# Values estimated by a neural network for materials that may not exist (not simulated directly)

| formula | space group | functional | remark | maximum zone-center phonon frequency (no LO-TO splitting) [cm^-1] |
|---|---|---|---|---|
| orthorhombic Ba$_8$Zr$_3$Sb$_4$O$_{24}$ | Cmmm, orthorhombic | ML-r2SCAN | without LO-TO splitting | 814 |
| monoclinic Rb$_3$Fe$_2$CuO$_6$ | P2$_1$, monoclinic | ML-r2SCAN+U | without LO-TO splitting | 730 |
| monoclinic Ba$_2$LuIrO$_6$ | P2$_1$/c, monoclinic | ML-r2SCAN | without LO-TO splitting | 775 |
| monoclinic Ra$_8$In$_8$O$_{19}$ | Cm, monoclinic | ML-r2SCAN | without LO-TO splitting | 653 |